Machine-learning estimates, not calculations

diamond-cubic elemental silicon, diffusion of Si-site vanadium via Si vacancies, +2 charge state by ML-estimated r²SCAN -> migration barrier 1.95 eV
diamond-cubic germanium (space group Fd-3m), F_i-Mn_i by ML-estimated HSE06 -> binding energy of the complex ((F_i–Mn_i)^{•} from F_i′ + Mn_i^{••}, positive means attraction) 0.94 eV
beta-Ga2O3 (space group C2/m), P on O's site next to a vacancy of Ga by ML-predicted HSE06 (remark: shallow levels aren't counted) -> transition level ε(0/2−) measured from the VBM 3.21 eV
w-aluminium nitride, In_Al-Si_Al by ML-estimated HSE06 (remark: shallow levels aren't counted) -> transition level ε(+/−) measured from the VBM 5.34 eV
alpha-quartz germanium oxide, Al_Ge-Na_i by ML-predicted HSE06 -> binding energy of the complex ((Al_Ge–Na_i)^{×} from Al_Ge′ + Na_i^{•}, positive means attraction) 0.99 eV
diamond-cubic carbon, Au interstitial migration, neutral by surrogate HSE06 -> migration barrier 4.68 eV
sapphire (aluminium oxide), Ta_Al-Be_i by estimated HSE06 (remark: shallow levels aren't counted) -> transition level ε(0/−) measured from the VBM 7.06 eV
monoclinic indium gallium zinc oxide (space group P2/m), Mn_i-Zn_i, alloy with ordered site occupancy by ML-HSE06 -> binding energy of the complex ((Mn_i–Zn_i)^{••••} from Mn_i^{••} + Zn_i^{••}, positive means attraction) -1.02 eV
hexagonal lanthanum(III) oxide (space group P-3m1), Cu_La-Ge_La by estimated HSE06 (remark: shallow levels aren't counted) -> transition level ε(+/0) measured from the VBM 1.47 eV
4H-SiC (space group P63mc), interstitial Cr next to interstitial Cr by ML-predicted HSE06 (remark: shallow levels aren't counted) -> transition level ε(3+/2+) measured from the VBM 0.27 eV
2H-molybdenum(IV) sulfide, Ge_Mo-Li_i by ML-predicted HSE06 -> binding energy of the complex ((Ge_Mo–Li_i)^{×} from Ge_Mo′ + Li_i^{•}, positive means attraction) 0.55 eV
wurtzite zinc monoxide, C_Zn-Ga_Zn by ML-estimated HSE06 -> binding energy of the complex (E_F = E_v + E_g/2, positive means attraction) -0.65 eV
α-quartz silicon(IV) oxide, Na_i-Na_i by ML-HSE06 -> binding energy of the complex ((Na_i–Na_i)^{••} from Na_i^{•} + Na_i^{•}, positive means attraction) -1.08 eV
cubic indium monophosphide (space group F-43m), Be_In-Sc_In by ML-estimated HSE06 -> binding energy of the complex (neutral pair from neutral constituents, positive means attraction) -0.01 eV
zincblende gallium(III) antimonide, Ru interstitial migration, neutral by ML-estimated r²SCAN -> migration barrier 0.8 eV
monoclinic zirconium oxide (space group P21/c), B_Zr-N_O by ML-predicted HSE06 -> binding energy of the complex ((B_Zr–N_O)^{••••••} from B_Zr^{•} + N_O^{•••••}, positive means attraction) 3.64 eV
zincblende Si0.5Ge0.5 (space group F-43m), N_Ge-N_Ge, alloy with ordered site occupancy by ML-predicted HSE06 -> binding energy of the complex ((N_Ge–N_Ge)^{×} from N_Ge^{×} + N_Ge^{×}, positive means attraction) 1.13 eV
rutile tin(IV) oxide (space group P42/mnm), C_O-N_i by ML-predicted HSE06 (remark: shallow levels aren't counted) -> transition level ε(5+/3+) measured from the VBM 1.27 eV
baddeleyite-type hafnium dioxide, Ti_Hf-Co_i by surrogate HSE06 (remark: shallow levels aren't counted) -> transition level ε(+/0) measured from the VBM 3.42 eV
zinc-blende GaP (space group F-43m), Al on Ga's site next to interstitial vanadium (V, which isn't a vacancy) by ML-estimated HSE06 -> binding energy of the complex (neutral pair from neutral constituents, positive means attraction) 0.15 eV
β-trisilicon tetranitride, Ag_Si-Mn_Si by ML-estimated HSE06 -> binding energy of the complex ((Ag_Si–Mn_Si)′′ from Ag_Si′′ + Mn_Si^{×}, positive means attraction) 0.85 eV
zincblende zinc telluride, Fe_i-K_i by surrogate HSE06 -> binding energy of the complex ((Fe_i–K_i)^{•} from Fe_i^{×} + K_i^{•}, positive means attraction) 0.17 eV
B1 magnesium monoxide, Ge_Mg-Na_Mg by ML-HSE06 -> binding energy of the complex ((Ge_Mg–Na_Mg)^{•} from Ge_Mg^{••} + Na_Mg′, positive means attraction) 0.97 eV
antiferrodistortive strontium titanium oxide, Al_Sr-Zn_Ti by ML-estimated HSE06 -> binding energy of the complex ((Al_Sr–Zn_Ti)′ from Al_Sr^{•} + Zn_Ti′′, positive means attraction) 0.18 eV